ML estimates for known or invented materials (not first-principles results).

1. Ba(110) on CeO2(110) (fluorite structure): ML-r2SCAN+rVV10 with HSE06 band edges electron barrier 0.59 eV
2. C14H12N2O6 in P21/c: ML-r2SCAN+rVV10 hole mass 8.4 m_e
3. Si₀.₃₅Al₀.₂₉Mg₀.₂₆Sr₀.₁O₁.₀₃N₀.₃₁ glass: ML-r2SCAN (remark: a learned potential made the glass) predicted gap with tail states 3.26 eV
4. Ba₂CdSe₃ (010) surface in #9: ML-r2SCAN ionization potential 4.58 eV
5. fluorite calcium fluoride, calcium-site lithium: ML-DD-RSH-CAM (remark: further charges may be stable) transition level above valence band (0/-1) 3.52 eV
6. N6MnIn(AlO3)6 in P-1: ML-r2SCAN+U hole mass 13.5 m_e
7. zinc sulfide (ZnS) in #156, zinc-site lithium, in the growth that favours it most: ML-r2SCAN with HSE06 band edges (remark: further charges may be stable) formation energy with Fermi level in mid gap -0.23 eV
8. Ga₃Si₄ (013) surface in #62: ML-r2SCAN surface energy 0.95 J/m2